Neither calculated nor measured, every value below is a machine-learned model's estimate of what the named method would find. Some random noise has been added.

Evaluating the binding energy (positive if they attract) (between neutral defects) for Fe on Si's site next to Pt on Si's site in diamond cubic Si (Fd-3m) with ML-predicted HSE06 hybrid DFT gives 0.6 eV.
The binding energy of the complex for neutral defects (positive if bound) obtained with ML-predicted HSE06 hybrid DFT for the Co-Ru pair (Co_i–Ru_Ge) in zinc-blende Si0.5Ge0.5 (ordered alloy structure) is about 1.4 eV.
Here the binding energy (positive if they attract) (between neutral defects) for F_Ge–Naᵢ in zincblende SiGe (compositionally ordered alloy) is given by ML-predicted HSE06 hybrid DFT as 1.9 eV.
This section concerns the (Si_Ge–Ca_Ge) defect complex in Ge (germanium), whose binding energy Eb (energy cost of separating the pair) for neutral pair from neutral constituents in ML-predicted HSE06 hybrid DFT is 0.2 eV.
Note that the ML-predicted HSE06 hybrid DFT pair binding energy (neutral pair from neutral constituents, positive if bound) for Cr on Si's site next to Ta on Si's site in zinc-blende SiGe (F-43m, an ordered alloy) is 0.85 eV.
Within ML-predicted HSE06 hybrid DFT, the association energy for neutral defects (isolated defects minus complex) for Sc on Si's site next to interstitial Zr in zinc-blende SiGe (F-43m, an ordered alloy) comes to 2.3 eV.
Note on a vacancy whose nearest neighbours include one Si and three Al in diamond-cubic germanium: vacancy-dopant cluster binding energy (amount by which the neutral cluster lies below all its isolated neutral parts) with ML-predicted HSE06 hybrid DFT is 1.1 eV.
In ML-predicted HSE06 hybrid DFT, the complex binding energy for neutral defects (isolated defects minus complex) associated with a substitutional Pd impurity at the Ge site adjacent to a Ni interstitial in zinc-blende Si0.5Ge0.5 (alloy with ordered site occupancy) is 1.59 eV.
Modelling an interstitial oxygen atom bound to a single Sn4V defect in Ge (remark: all defects neutral) with ML-predicted HSE06 hybrid DFT, one finds that the incremental interstitial binding energy is 1.5 eV.
If you need the interstitial trapping energy (energy before capture minus energy after, neutral charge states throughout) for the complex formed when an extra carbon atom between lattice sites joins a monovacancy with one P substituted in its first shell in diamond-cubic Ge (Fd-3m), ML-predicted HSE06 hybrid DFT gives 3.5 eV.
Question: For a complex of a substitutional magnesium impurity at the germanium site and a substitutional copper impurity at the germanium site in zinc-blende SiGe (modeled as an ordered alloy), what is the E<sub>bind</sub> (neutral pair from neutral constituents, energy cost of separating the pair) in ML-predicted HSE06 hybrid DFT? Answer: 0.9 eV.
The ML-predicted HSE06 hybrid DFT functional places the pair binding energy (positive if bound) for neutral pair from neutral constituents for Pd on Ge's site next to interstitial B in diamond-cubic Ge (Fd-3m) at 2.9 eV.
According to ML-predicted HSE06 hybrid DFT, the pair binding energy for neutral defects (isolated defects minus complex) for a Na interstitial defect adjacent to a F atom occupying a Ge lattice site in zinc-blende SiGe (F-43m, chemically ordered alloy) equals about 1.6 eV.
According to ML-predicted HSE06 hybrid DFT, the Eb (> 0 is attractive) for neutral pair from neutral constituents for Zr on Ge's site next to interstitial Fe in zinc-blende SiGe (F-43m, an ordered alloy) equals 2.3 eV.
We consider a nearest-neighbor O_Ge–S_Si pair in zinc blende Si0.5Ge0.5 (F-43m, ordered alloy), for which the ML-predicted HSE06 hybrid DFT pair binding energy (energy released on pairing) for neutral pair from neutral constituents is 2.29 eV.
As for N on Ge's site next to Zr on Si's site in zinc-blende SiGe (F-43m, an ordered alloy), the E$_b$ (energy cost of separating the pair) for neutral defects with ML-predicted HSE06 hybrid DFT comes out at about 2.88 eV.
For a vacant site bordered by one C and three B in substitutional positions in diamond-cubic germanium, we find the ML-predicted HSE06 hybrid DFT total binding energy (fully separated minus clustered, neutral charge states throughout) to be 0.4 eV.
Applied to the complex formed when an interstitial vanadium atom joins a vacancy whose nearest neighbours include four Te in Ge, ML-predicted HSE06 hybrid DFT gives the trapping energy (energy released when the neutral cluster binds one more neutral interstitial) as about 1.3 eV.
